These calculated values have been blurred a little, so none is exact

Calculations on the As_Si-S_C complex in 4H-SiC with approximate HSE06 yield a binding energy in the neutral charge state of 1.02 eV.

With approximate HSE06, we obtain for the As_N-V_N complex in wurtzite GaN a binding energy of the complex formed via As_N(0) + v_N(+3) → As_N–v_N(+3) of -0.06 eV.

Calculations on the Y_Hf-Zr_Hf pair in monoclinic HfO2 with approximate HSE06 yield a E_B (neutral) of 0.33 eV.

With approximate HSE06, we obtain for substitutional Mg on the Al sublattice beside C substituting for Al in α-Al2O3 (R-3c) a charge-conserving binding energy for C_Al(+2) + Mg_Al(+1) → C_Al–Mg_Al(+3) of 1.08 eV.

With approximate HSE06, we obtain for Zr on Ga's site next to a vacancy of O in β-Ga2O3 (C2/m) (remark: Zr_Ga–v_O(+3) has rearranged away from the named sites) a binding energy (positive if they attract) (Fermi level at mid-gap) of -0.77 eV.

With approximate HSE06, we obtain for the O_i-O_i complex in InGaZnO4 (P2/m) (an ordered alloy) a complex binding energy for total charge +2 of -0.28 eV.